Estimates, from a fitted model

For each compound: ML-estimated characteristic Debye temperature [K]; ML-estimated highest phonon frequency [cm⁻¹]; ML-estimated rigidity [GPa]; ML-estimated total thermal conductivity [W/(m K)]
Mn0.08Re6.92Zr3: 272 283 79 12.1
Si2ZnSn: 325 371 39.2 14.5
Ni2RuSn (Fm-3m): 282 211 55 24.3
Ir0.2275V0.6825Se2: 212 314 23.7 3.05
LaOs4Si12: 495 478 109 9.0
Cu0.9Pt0.1Se2: 239 240 23.4 2.01
Ni0.8In0.2: 334 269 60 26.9
Eu2Mn2CoAs2O2: 258 412 44.9 2.24